Within ML-DFT-r2SCAN, La$_{7}$YMg$_{3}$Fe$_{2}$Au$_{4}$ [No. 6] is found to have an energy of formation of -0.4 eV per atom.